Estimated by a model fitted to DFT

N substituting for O beside B substituting for In in bixbyite In2O3 was studied in ML-predicted HSE06, where its binding energy (positive if they attract) (B_In(0) + N_O(+2) → B_In–N_O(+2)) equals 1.78 eV. Within ML-HSE06, the Hf_Ga-Mn_Ga complex in wurtzite GaN in P63mc (remark: shallow levels aren't counted) is found to have a ε(+1/0) referenced to the valence band edge of 1.2 eV. Within surrogate HSE06, P substituting for O paired with a F atom at an interstitial site in monoclinic HfO2 is found to have a neutral-state association energy of 3.09 eV. The Hf_La-W_La complex in hexagonal La2O3 was studied in estimated HSE06, where its binding energy (positive if they attract) (Hf_La(+1) + W_La(-2) → Hf_La–W_La(-1)) equals 0.59 eV.